Surrogate-model predictions

ML-predicted r2SCAN gives the +2 state of interstitial Ba atoms in polar orthorhombic HfO2 a migration barrier of 1.93 eV.
surrogate HSE06 gives S on C's site next to S on C's site in 4H-SiC in P63mc a binding energy (positive if they attract) (S_C(0) + S_C(0) → S_C–S_C(0)) of 0.27 eV.